# Neural-network predictions for known or invented materials (not first-principles results)

We ran ML-r2SCAN on Ta$_{4}$Nb$_{3}$Li in Ibam and found that its predicted band gap in the presence of spin-orbit coupling is 0.00 eV.